1. W6GeSi (Pmma), (001) facet: ML-r2SCAN meta-GGA specific surface energy 1.83 J m-2
2. Ag3Zn8Ga (C2): ML-GGA-PBEsol estimated Eg 0.00 eV
3. YZrTe2 (yttrium zirconium telluride) (R-3m): ML-r2SCAN meta-GGA bulk modulus 74 GPa
4. H10C10ClO3F (P2_1): ML-r2SCAN+rVV10 shear modulus 5.5 GPa
5. Bi6O8Te (R-3): ML-DD-r2SCANH with spin-orbit coupling estimated Eg 2.60 eV
6. NaCaPd8Sr2 intermetallic (P4/nmm), (101) facet: ML-r2SCAN meta-GGA specific surface energy 1.00 J m-2
7. Fe3Cr3Ti4Ca3P9 (Immm): ML-r2SCAN meta-GGA estimated Eg 0.00 eV
8. amorphous Al0.51Hf0.26Si0.23O0.984N0.507: ML-r2SCAN meta-GGA (remark: a learned potential made the glass) static dielectric constant 11.6